Ba₂GdInSe₅ (#36) | ML-r2SCAN+rVV10 | A^U 0.51
Mg₀.₅₆₂₅Zn₀.₄₃₇₅S–Ga₀.₆₂₅Al₀.₃₇₅As heterointerface on GaAs(001) | ML-HSE06 + SOC | estimated energy gap of Zn₀.₄₃₇₅Mg₀.₅₆₂₅S 3.67 eV
TlScF₄ (#15) | ML-r²SCAN | centre of the most intense infrared absorption band 442 1/cm
Zr₂MnAl (#123) | ML-r²SCAN | lowest plasmon frequency 16.1 eV